Estimates, from a fitted model

For each compound: ML-estimated elastic modulus E [GPa]; ML-estimated energy of formation [eV/atom]
Mn₂Te₂N is 63 -0.30
MoRhP is 286 -0.63
ZrCu0.261Au0.609 is 136 -0.48
Nb0.33Mn2.67 is 195 -0.09
RuW (Pm-3m) is 345 0.00
Pb₃S₆Au₂ is 37.8 -0.27
Ti₀.₄Hf₀.₆B₂ is 558 -1.09
Ge0.88Ga0.12 is 100 0.01
Ti₀.₈₇H₀.₁₃N (Fm-3m) is 439 -1.61
Sm₂BaIn₂O₇ is 168 -2.92
Ba₀.₉₂Ni₄Sb₆.₂Si₅.₈ is 124 -0.31
CuCdInS₃ is 59 -0.66
lutetium monogermanide (LuGe) is 153 -0.89
TaCo₅ is 246 -0.13
Zr2Pt2SnSb is 168 -1.06
Sr(HO)₂ is 48.4 -2.01